Estimates, from a fitted model

For each compound: ML-estimated band gap energy [eV]; ML-estimated θ_D [K]
Ce7.9La0.1Bi2S15 | 1.40, 271
CuGa0.2In0.8Se2 | 1.10, 228
Tl0.98Ag0.02As5S8 | 1.94, 189
AgAl0.5Fe0.5O2 | 2.28, 387
K2Hg3S2.94Mo0.06O10 | 3.82, 211
InHg4As2.6Br3.4 | 1.73, 132
Cd2BiV0.8As0.2O6 | 2.81, 289
BaFe2S0.9Se2.1 | 0.26, 211
melilite-type MgCa2Ge2O7 | 5.48, 376
AlTb4SbS9 | 2.22, 283
Ca4Br2Se6O21 | 4.70, 310
Tl2ZrP2S6 | 2.01, 195
Sn2SbS0.66Se1.34I3 | 1.54, 142
Bi1.8I0.2S2O | 0.96, 183
Cs2NaAlCl6 | 7.09, 204
OsMgCa2O6 | 0.72, 499